Formula; Theory; Remark; Work of separation W_sep [J/m^2]
double-layer NbO3; ML-r2SCAN+rVV10; this method failed a lab check; 0.413
Ga2Se3 homobilayer (parent space group 2); ML-r2SCAN+rVV10; this method failed a lab check; 0.261
double-layer SnAg2Cl6; ML-r2SCAN+rVV10; this method failed a lab check; 0.222
double-layer AuAgCl4; ML-r2SCAN+rVV10; this method failed a lab check; 0.233